ML-estimated band gap of Ta2Fe3S8 is 0.56 eV at RT.